Predictions of a model fitted to DFT for real and hypothetical materials.

interface between Ta2AlC and InAs (110) by ML-r2SCAN with HSE06 band edges (remark: this method failed a lab check) → n-type barrier height -0.65 eV
CrMgO8P2Sr in P-1 by ML-HSE06 → predicted energy gap 4.14 eV
Al2Hf3Ir2NiZn in Cmmm by ML-r2SCAN → K_0 169 GPa
CaPtO3 (010)/KGa3 (110) interface by ML-r2SCAN+rVV10 with HSE06 band edges → valence-band offset (film minus the substrate) -1.80 eV
CuAu (101) coating on MoN (10−10) by ML-r2SCAN+rVV10 (remark: this method failed a lab check) → ideal work of separation 1.97 J/m2
Ga4S4Te11Tl6Zr3 in P-1 by ML-r2SCAN → predicted energy gap 0.92 eV
(0001) CdHoLiP2 surface in R3 by ML-r2SCAN+rVV10 (remark: 4f levels left out) → IP 3.77 eV
monolayer ZrS3 on Ag(100) by ML-r2SCAN+rVV10 with HSE06 band edges (remark: this method failed a lab check) → n-type barrier height 0.09 eV
Hf2Te4Ti in C2/m by ML-r2SCAN → K_0 57 GPa
Fe6Ni3O15Se in R32 by ML-r2SCAN+U → formation energy from the elements -1.39 eV/atom
Sb (0001) coating on LaOCl (001) by ML-r2SCAN+rVV10 with HSE06 band edges → n-type barrier height 2.00 eV
hexagonal C (0001)/ScBO3 (10-14) by ML-r2SCAN+rVV10 with HSE06 band edges (remark: this method failed a lab check) → n-type barrier height 2.54 eV
ScSe on Ge(111) by ML-r2SCAN → interface energy E_int 0.24 J/m2
(001) C6CoK2N6Na surface in P21/c, from the bulk band edges by ML-HSE06 → IP 8.33 eV
MgS0.25Se0.625Te0.125/Al0.0625Ga0.9375As0.1875Sb0.8125 heterostructure (substrate: In0.4375Ga0.5625As(001)) by ML-HSE06 with spin–orbit coupling (remark: this method failed a lab check) → conduction-band offset (second layer minus the first layer) -0.17 eV
SrPd2 in Fd-3m, (100) surface by ML-r2SCAN → electron work function 3.04 eV
KSnP in C2221 by ML-r2SCAN → K_0 26.9 GPa
melt-quenched amorphous silicon aluminum oxynitride (Si0.67Al0.33O0.917N0.612) by ML-r2SCAN+rVV10 (remark: a learned potential made the glass) → modulus of elasticity 158 GPa
Cd4TeSe3 in P-43m, Cd migration by the vacancy mechanism, charge: 2, path: the easiest by ML-HSE06 on a learned potential's paths → migration barrier E_m 0.86 eV
(201) GeRh surface in P4/mmm by ML-r2SCAN → electron work function 4.66 eV
P4ScTi3 in Pm-3m by ML-PBEsol → formation energy from the elements -1.28 eV/atom
(2-1-11) Fe2Na14O9 surface in P-3, from the bulk band edges by ML-HSE06 → IP 2.73 eV
Hf3Pb on an a-HfO2 substrate, with 7 interfacial O atoms per nm² by ML-r2SCAN (remark: a learned potential made the glass; this method failed a lab check) → effective work function 3.57 eV
(001) GeS6SiTl4 surface in P1 by ML-r2SCAN → IP 5.31 eV